At the ML model of the study of a defect (r²SCAN, against HSE06's band edges) level, In replacing Ta in YTaO$_4$ [P2/c, #13] (remark: further charges may be stable) shows a ΔE$_f$ of the defect at midgap under optimal growth conditions for its formation of 0.61 eV.